Surrogate-model predictions

Task: estimate the estimated HSE06 result for the 1NN complex of Y at a site normally held by Hf with the Na interstitial in HfO2 (Pca21).
Answer: binding energy associated with Y_Hf(0) + Na_i(+1) → Y_Hf–Na_i(+1) 0.11 eV

Task: estimate the ML-r2SCAN result for the -1 state of Si-site Co with an adjacent Si vacancy in SiC (4H).
Answer: rate-limiting migration barrier 3.72 eV

Q: What does ML-predicted r2SCAN give for the 0 state of interstitial As atoms in Al2O3 (R-3c) (corundum)?
A: The rate-limiting migration barrier is 1.61 eV.